Machine-learning estimates (not first-principles results)

Y2Ag2Sn4Te2S11 (space group P-1), (10-1) surface plane, from the bulk band edges; ML-hybrid DFT (HSE06); VBM depth below vacuum 5.85 eV
AgCrZrS4 (space group Imma), (101) surface plane, from the bulk band edges; ML-DFT (r2SCAN); VBM depth below vacuum 4.84 eV
TaRuSb (space group F-43m), (331) surface, from the bulk band edges; ML-DFT (r2SCAN); VBM depth below vacuum 4.51 eV
AgBe2GaS4 (space group I-42m), (001) surface plane, from the bulk band edges; ML-hybrid DFT (HSE06); VBM depth below vacuum 6.08 eV
Sb2O3 (space group R-3c), (10-11) surface plane, from the bulk band edges; ML-hybrid DFT (HSE06); VBM depth below vacuum 5.73 eV
Ca5Bi2Te2S6 (space group P-3m1), (0001) surface plane, from the bulk band edges; ML-r2SCAN+rVV10; VBM depth below vacuum 5.42 eV
Mg3O2S (space group Pmm2), (010) surface, from the bulk band edges; ML-hybrid DFT (HSE06); VBM depth below vacuum 5.74 eV
CaSO4·H2O (space group C2/c), (11-1) surface, from the bulk band edges; ML-DFT (r2SCAN); VBM depth below vacuum 7.62 eV
CaZnBr4 (space group Pbcn), (001) surface, from the bulk band edges; ML-hybrid DFT (HSE06); VBM depth below vacuum 8.16 eV
ZnHfN2 (space group P213), (201) surface, from the bulk band edges; ML-DFT (r2SCAN); VBM depth below vacuum 4.72 eV
Cu2LaAlTe4 (space group I-42m), (110) surface plane, from the bulk band edges; ML-hybrid DFT (HSE06); VBM depth below vacuum 4.98 eV
LiZn(SO4)F (space group C2/c), (130) surface, from the bulk band edges; ML-DFT (r2SCAN); VBM depth below vacuum 8.13 eV